Estimates, from a fitted model

Columns: ML-estimated c-axis lattice constant [angstroms]; ML-estimated fusion temperature [kelvin]; ML-estimated Debye temperature θ_D [kelvin]
Sr2Be0.9Zn0.1Si2O7 (P-421m): 5.3 1917 540
ErTa2Ge2 (I4/mmm): 10.4 2193 280
Sn0.96Ge0.04S2 (P-3m1): 6.8 1012 230
KMg(BrO2)3 (R3): 12.9 689 230
BaSrSi4O10 (P4/ncc): 12.2 1714 460
BiFe0.2Sc0.8O3 (R3c): 12.8 1489 350
Li2Sn2B (I41/amd): 10.5 931 300
Ga2Ti3Na2O10 (I4/mmm): 14.1 1539 570
CaFeSbP2O7 (I41/a): 13.2 1163 400
AlS2 (P-3m1): 6.7 1177 390
NdMnAsO0.93F0.07 (P4/nmm): 9.2 1762 290
NaFeP (P4/nmm): 6.6 1293 380
BeCu2SnO4 (I-42m): 9.5 1396 430
Y6FeAs2 (P-62m): 4.56 1673 280
Pd3.95Mn0.05S (P-421c): 5.7 1207 230
Mo0.768Ti0.032B1.89C0.11 (P6/mmm): 6.2 2504 800